Task: estimate the ML-r2SCAN with HSE06's shift result for non-crystalline P₀.₇₆Zr₀.₂₄O₂.₃₈ (remark: a learned potential made the glass; this method failed a lab check).
Answer: estimated Tauc bandgap Eg 5.91 eV

Task: estimate the ML-r2SCAN result for the Tb–c-BN (001) interface.
Answer: interface energy 1.00 J m⁻²

Task: estimate the ML-r2SCAN+rVV10 result for Sb and In on each other's sites in ordered InSb₀.₅P₀.₅ (P4̄m2) (charge: 0).
Answer: formation energy of a pair of neighbouring anti-site defects 2.01 eV

Task: estimate the ML-HSE06 result for amorphous Sb39Ga11Pt50 (remark: a learned potential made the glass).
Answer: estimated band gap Eg excluding band-tail states 2.38 eV

Q: What does ML-r2SCAN give for Mg₂Si₅C₅O₄ (P3m1)?
A: The lattice contribution to the thermal conductivity at 300 K (directional average, single isotope per element, r2SCAN + BTE) is 65 W/(m K).

Q: What does ML-r2SCAN give for Ti₁₀AuIn₅ intermetallic (I422)?
A: The bulk elastic modulus is 109 GPa.

Task: estimate the ML-r2SCAN with HSE06 band edges result for NbIr3 on ZnO(0001) (remark: this method failed a lab check).
Answer: n-type SBH -0.32 eV

Q: What does ML-r2SCAN give for non-crystalline Si₀.₄₉Ba₀.₂Hf₀.₁₆Y₀.₁₅O₁.₇₂₅ (remark: a learned potential made the glass)?
A: The ε(0) is 10.1.

Q: What does ML-r2SCAN+rVV10 give for non-crystalline Sr₀.₅₄Nb₀.₃₈Ti₀.₀₈O₁.₆₅ (remark: a learned potential made the glass)?
A: The dens. is 4.51 g/cm^3.

Q: What does ML-r2SCAN+rVV10 give for amorphous Ga54In46 oxide (remark: a learned potential made the glass)?
A: The modulus of elasticity is 113 GPa.

Task: estimate the ML-r2SCAN+rVV10 result for amorphous Si45Ni21H14N20 at 1.949 g/cm³ (remark: a learned potential made the glass).
Answer: modulus of elasticity 89 GPa

Q: What does ML-r2SCAN give for amorphous Zr50Sr39Y11 oxide (remark: a learned potential made the glass)?
A: The ε(0) is 17.7.

Task: estimate the ML-HSE06+SOC result for the InN₀.₆₂₅P₀.₃₇₅/In₀.₁₂₅Ga₀.₈₇₅As₀.₁₂₅Sb₀.₈₇₅ heterojunction grown on InAs(001) (remark: this method failed a lab check).
Answer: VBM of the first layer relative to the second layer -0.71 eV

Task: estimate the ML-r2SCAN result for Pd₁₂Pt₅Ag intermetallic (C2/m).
Answer: plasma frequency ωp 4.82 eV

Q: What does an ML model of a dielectric-dependent hybrid+SOC give for the KTaO₃/AgTa₀.₂₅Nb₀.₇₅O₃ heterojunction grown on Y₀.₅Bi₀.₅Ga₀.₂₅Lu₀.₇₅O₃(001) (remark: this method failed a lab check)?
A: The VBM of the first layer relative to the second layer is -0.70 eV.

Task: estimate the ML-r2SCAN result for Nb₂Ni intermetallic (I4/mmm).
Answer: plasma frequency ωp 5.52 eV

Q: What does an ML model of a dielectric-dependent hybrid+SOC give for the Ca₀.₅Pb₀.₅Zr₀.₂₅Ti₀.₇₅O₃/NaSbO₃ heterojunction grown on PrScO₃(001) (remark: this method failed a lab check)?
A: The VBM of the first layer relative to the second layer is 1.69 eV.

Task: estimate the ML-r2SCAN+D3 result for non-crystalline Ge₀.₀₃Si₀.₂₇Se₀.₃₂S₀.₃₈ (remark: a learned potential made the glass).
Answer: formation energy per atom -0.45 eV per atom

Q: What does ML-r2SCAN+rVV10 give for Fm-3m KF(100) on Pnma NdBO3(101) (remark: this method failed a lab check)?
A: The work per unit area to separate the interface into two free surfaces is 0.75 J m⁻².

Task: estimate the ML-r2SCAN result for Sc₄NiZnGa₂ intermetallic (R3̄m).
Answer: ΔEf -0.56 eV per atom

Q: What does ML-r2SCAN+rVV10 give for a (013) slab of strontium magnesium aluminum arsenide Sr₂MgAl₂As₄ (C2/m)?
A: The specific surface energy is 0.69 J m⁻².

Q: What does ML-r2SCAN give for Hf₄V₂Bi₄SbTe (Amm2)?
A: The shear modulus is 45.7 GPa.

Task: estimate the ML-r2SCAN result for Cd₅(AlO₃)₃Cl (Cm).
Answer: bulk elastic modulus 102 GPa

Q: What does ML-r2SCAN give for the LaSi–AlN (101̄0) interface?
A: The interface energy is 1.62 J m⁻².

Q: What does ML-HSE06+D3 give for the sodium copper telluride Na₁₃Cu₁₅Te₁₄ (P1)?
A: The estimated energy gap is 1.31 eV.

Q: What does ML-r2SCAN+U give for the lead iron vanadium oxide Pb₃Fe₄V₆O₂₄ (P1̄)?
A: The mh is 8.1 m_e.

Task: estimate the ML-r2SCAN result for the magnesium beryllium arsenide MgBe₂As₂ (P3̄m1) (calculated at 300 K).
Answer: κ_lat without phonon-isotope scattering 12.2 W/(m K)

Task: estimate the ML-r2SCAN result for Pd2Ni2Au3 (C2/m).
Answer: bulk elastic modulus 166 GPa

Q: What does ML-r2SCAN give for Cd3Hf on amorphous HfO2 with 4.5 O/nm² between them (remark: a learned potential made the glass)?
A: The unrelaxed work of adhesion is 3.47 J m⁻².

Task: estimate the ML-r2SCAN+rVV10 result for the 1L MoSSe (S side down)/Sc (0001) interface.
Answer: rigid work of separation 3.03 J m⁻²

Q: What does ML-r2SCAN give for the strontium titanium oxide Sr₂TiO₄ (Fddd)?
A: The static k value is 9.6.

Q: What does ML-r2SCAN+rVV10 give for Li (110)/Cu (110), fit 3 (remark: this method failed a lab check)?
A: The work per unit area to separate the interface into two free surfaces is 2.20 J m⁻².